Crystal	Theory	Remark	Electron injection barrier [eV]
1L MoSSe (S side down)/Cu<sub>3</sub>Au(111) interface	ML-r²SCAN+rVV10 with HSE06 band edges	this method failed a lab check	0.39
1L GaSe/ZrN(100) interface	ML-r²SCAN+rVV10 with HSE06 band edges	this method failed a lab check	0.47
1L arsenene/Bi(0001) interface	ML-r²SCAN+rVV10 with HSE06 band edges	this method failed a lab check	0.52
1L PdSe<sub>2</sub>/graphite interface	ML-r²SCAN+rVV10 with HSE06 band edges	this method failed a lab check	0.99